# Neural-network predictions for materials that may not exist

Calculations on MgAg3Al(100) (space group P21/c, no. 14) with ML-r2SCAN yield an E_surf of 0.94 J/m2. Calculations on YCo2(10-13) (space group P63/mmc, no. 194) with ML-r2SCAN+rVV10 yield an E_surf of 1.73 J/m2.